Surrogate-model predictions for materials that may not exist (not calculations)

ML-r²SCAN+rVV10 shifted to the HSE06 gap run on Te3MoP2H14C4S in P-1 finished: Abbe's number = 7.1
ML-r²SCAN+U+rVV10 shifted to the HSE06 gap run on Ca5MnFeBr13F in P-1 finished: Abbe's number = 31.0
ML-r²SCAN+rVV10 shifted to the HSE06 gap run on ZnTlBrCl2 in P2_1/m finished: Abbe's number = 25.0
ML-r²SCAN+U shifted to the HSE06 gap run on KMgIrF6 in Imma finished: Abbe's number = 45.8